# A fitted model's guesses for real and hypothetical materials (not first-principles results)

Sr₃SiO₅ (strontium oxyorthosilicate) (R3m, rhombohedral) | ML-r²SCAN | electronic permittivity by r2SCAN 3.1
Ca₃Ga₂B₄S₁₂ (P1̄, triclinic) | ML-HSE | electronic permittivity 4.9
Ca₉Mg₃As₈ (P622, hexagonal) | ML-HSE | electronic permittivity 8.0
CaW₂O(SO₄)₂ (Pnma, orthorhombic) | ML-r2SCAN+U and HSE06 | electronic permittivity 3.9
Rb2PbMgBr6 (P21/c) | ML-HSE | electronic permittivity 3.4
PdNbFeO₆ (P4₂nm, tetragonal) | ML-HSE | electronic permittivity 7.5
RbSmCdSe₃ (Cmcm, orthorhombic) | ML-r2SCAN and r2SCAN+rVV10 | electronic permittivity 5.2
Sb₃Pb₂WSe₃O₈ (C2, monoclinic) | ML-r²SCAN | electronic permittivity by r2SCAN 7.0